Estimated by a model fitted to DFT

{"compound": "Cu2O", "space_group": "Pn-3m", "system": "carbon substitutional on oxygen adjacent to an oxygen vacancy defect", "method": "surrogate HSE06 hybrid DFT", "binding energy Eb (> 0 is attractive) for C_{O}′′ + Vac_{O}^{×} → (C_{O}–Vac_{O})′′ [eV]": 0.14}
{"compound": "2H-AlN", "system": "zinc substitutional on aluminum adjacent to a native nitrogen interstitial", "method": "ML-predicted HSE06 hybrid DFT", "binding energy Eb (> 0 is attractive) for Zn_{Al}′ + N_{i}′′′ → (Zn_{Al}–N_{i})′′′′ [eV]": -1.28}